| formula | space group | functional | energy spacing of the two uppermost valence bands [eV] |
|---|---|---|---|
| ScOF | Fddd, #70 | ML-DFT (r2SCAN) | 0.022 |
| CaYAuTe3 | Cmcm, #63 | ML-r2SCAN+rVV10 | 0.036 |
| ZnAl(BO3)F2 | P-62c, #190 | ML-DFT (r2SCAN) | 0.002 |
| Cs2MnO3 | P-1, #2 | ML-DFT (r2SCAN) | 0.128 |
| Sc5Al2CuO11 | P2/m | ML-DFT (r2SCAN) | 0.027 |
| Ba3La2Ti2Nb2O15 | P-3m1, #164 | ML-DFT (r2SCAN) | 0.001 |
| Cs3Ca2PaTe6 | C2/m, #12 | ML-r2SCAN+rVV10 | 0.004 |
| Mg3MnTe4 | Pmn21 | ML-DFT (r2SCAN) | 0.001 |
| LaPaO4 | I41/a | ML-DFT (r2SCAN) | 0.037 |
| BaCaMnTe3 | Cmcm, #63 | ML-r2SCAN+rVV10 | 0.004 |
| BaMgOSe | Pca21 | ML-r2SCAN+rVV10 | 0.007 |
| MnCoZrO4 | Imma, #74 | ML-r2SCAN+U | 0.013 |
| RaZnAsF | P4/nmm, #129 | ML-DFT (r2SCAN) | 0.000 |
| Sc3CuGeSe7 | P6_3, #173 | ML-DFT (r2SCAN) | 0.005 |
| CsNa2H3 | P-3m1, #164 | ML-r2SCAN+rVV10 | 0.363 |
| LiGa2SnF9 | P-1, #2 | ML-DFT (r2SCAN) | 1.299 |